Machine-learning estimates, not calculations

ML-HSE06 predicts that vacancy-assisted Cl on O sites (with V_O) with charge +3 in rock-salt MgO has an energy barrier for diffusion (excluding formation) of 2.28 eV.